# Predictions of a model fitted to DFT (not first-principles results)

Q: What does ML-r²SCAN give for Zn6In5 (Cmmm)?
A: The plasma frequency is 8.0 eV.

Task: estimate the ML-HSE06 with spin–orbit coupling result for the In0.0625Al0.0625Ga0.875Sb–AlGaSb (12.5% Al) heterointerface on a (001) InAs substrate (remark: this method failed a lab check).
Answer: electron barrier from the first layer into the second 0.1 eV

Task: estimate the ML-r²SCAN result for Mg3AuZn2 (C2/m).
Answer: plasma frequency 6.3 eV

Q: What does ML-r²SCAN give for a Pt3Ru electrode on a-HfO2 (remark: a learned potential made the glass; this method failed a lab check)?
A: The effective work function is 5.0 eV.

Q: What does ML-r2SCAN+rVV10 give for tetragonal AlGaAs2(001) [zincblende (100)]/hexagonal GaS(0001) (remark: this method failed a lab check)?
A: The work of separation is 0.3 J/m².

Task: estimate the ML-r²SCAN result for the Hf2Ir2Au(201) surface (P4/mbm).
Answer: work function 4.3 eV

Task: estimate the ML-r2SCAN+rVV10 result for Al3Sc(111) on In2O3(0001) (corundum structure) (remark: this method failed a lab check).
Answer: work of separation 1.7 J/m²

Task: estimate the ML-r²SCAN result for the WFe2Rh(221) surface (Cmcm).
Answer: surface energy 2.5 J/m²